Estimated by a model fitted to DFT

{"compound": "cubic ScPt(111)/orthorhombic ruthenium diboride (100) interface", "method": "estimated r2SCAN+rVV10", "work of separation [J/m²]": 3.68}
{"compound": "tetragonal dimolybdenum boride (001)/tetragonal CZTSe(100) interface", "method": "estimated r2SCAN+rVV10", "remark": "this method failed a lab check: work of separation", "work of separation [J/m²]": 2.95}
{"compound": "cubic ZrRu(100)/hexagonal tantalum disilicide (10-10) interface", "method": "estimated r2SCAN+rVV10", "work of separation [J/m²]": 5.23}
{"compound": "cubic iron(110)/monoclinic indium germanate (010) interface", "method": "estimated r2SCAN+rVV10", "remark": "this method failed a lab check: work of separation", "work of separation [J/m²]": 1.68}
{"compound": "P4/nmm TaMoN(001) on I-42d AgAlTe2(110)", "method": "estimated r2SCAN+rVV10", "remark": "this method failed a lab check: work of separation", "work of separation [J/m²]": 0.86}
{"compound": "I4/mcm Zr2Ni(110) on Fm-3m TiC(100)", "method": "estimated r2SCAN+rVV10", "work of separation [J/m²]": 3.18}
{"compound": "hexagonal Ta2GaC(0001)/orthorhombic perovskite gadolinium orthogallate (001) interface", "method": "estimated r2SCAN+rVV10", "remark": "this method failed a lab check: work of separation", "work of separation [J/m²]": 2.91}
{"compound": "I4/mmm Pt2Si(112) on Cmcm VB(010)", "method": "estimated r2SCAN+rVV10", "work of separation [J/m²]": 3.96}
{"compound": "hexagonal tungsten carbide (10-11)/palmierite-type strontium orthovanadate (01-12) interface", "method": "estimated r2SCAN+rVV10", "remark": "this method failed a lab check: work of separation", "work of separation [J/m²]": 1.45}
{"compound": "hexagonal Nb5N6(0001)/hexagonal beryllium oxide (0001)A interface", "method": "estimated r2SCAN+rVV10", "remark": "this method failed a lab check: work of separation", "work of separation [J/m²]": 3.66}
{"compound": "P63/mmc Be(0001) on I4/mmm BaO2(001)", "method": "estimated r2SCAN+rVV10", "remark": "this method failed a lab check: work of separation", "work of separation [J/m²]": 0.82}
{"compound": "tetragonal CuMnAs(100)/hexagonal Ru7B3(0001) interface", "method": "estimated r2SCAN+rVV10", "work of separation [J/m²]": 4.07}
{"compound": "cubic yttrium dodecaboride (111)/B35 CoSn(20-21) interface", "method": "estimated r2SCAN+rVV10", "work of separation [J/m²]": 3.43}
{"compound": "film of sodium(110) on beryllium oxide (11−20) (wurtzite type)", "method": "estimated r2SCAN+rVV10", "remark": "this method failed a lab check: a work of adhesion's change between two substrates", "work of separation [J/m²]": 0.35}
{"compound": "Fm-3m HfC(100) on P-3m1 Nd2O3(0001)", "method": "estimated r2SCAN+rVV10", "remark": "this method failed a lab check: work of separation", "work of separation [J/m²]": 1.37}
{"compound": "orthorhombic BaAg2(121)/cubic gallium antimonide (100) interface", "method": "estimated r2SCAN+rVV10", "remark": "this method failed a lab check: work of separation", "work of separation [J/m²]": 1.25}
{"compound": "film of lanthanum(111) on zirconium monosilicide (111) (FeB type)", "method": "estimated r2SCAN+rVV10", "remark": "this method has passed no lab check, and failed one on pairs that react", "work of separation [J/m²]": 2.35}
{"compound": "film of Pt3Sn(111) on dititanium nitride (101) (anti-rutile type)", "method": "estimated r2SCAN+rVV10", "remark": "this method has passed no lab check, and failed one on pairs that react", "work of separation [J/m²]": 3.69}
{"compound": "Pm-3m Ni3Si(111) on R-3c Fe2O3(0001)", "method": "estimated r2SCAN+rVV10", "remark": "this method failed a lab check: work of separation", "work of separation [J/m²]": 1.92}
{"compound": "orthorhombic Bi2TeO6(010)/cubic strontium titanate (100) interface", "method": "estimated r2SCAN+rVV10", "work of separation [J/m²]": 1.64}
{"compound": "hexagonal tungsten carbide (10-10)/cubic germanium(110) interface", "method": "estimated r2SCAN+rVV10", "remark": "this method failed a lab check: work of separation", "work of separation [J/m²]": 2.6}
{"compound": "hexagonal LaZn5(0001)/monoclinic molybdenum dioxide (100) interface", "method": "estimated r2SCAN+rVV10", "work of separation [J/m²]": 1.91}
{"compound": "rhombohedral bismuth(0001)/hexagonal Zr5Si3(10-11) interface", "method": "estimated r2SCAN+rVV10", "work of separation [J/m²]": 1.58}
{"compound": "P213 CoSi(111) on P-3m1 PtSe2(0001)", "method": "estimated r2SCAN+rVV10", "work of separation [J/m²]": 2.18}